Estimates from a network trained on simulations (not calculations):

We ran ML-r2SCAN+rVV10 on the (101) La6IrBr10 surface (No. 2) and found that its mean in-plane tensile surface stress is 0.03 N/m. When MgAl4Cu8Ag3 (Pm) is calculated with ML-r2SCAN meta-GGA, the reflectance dip wavelength is 591 nm.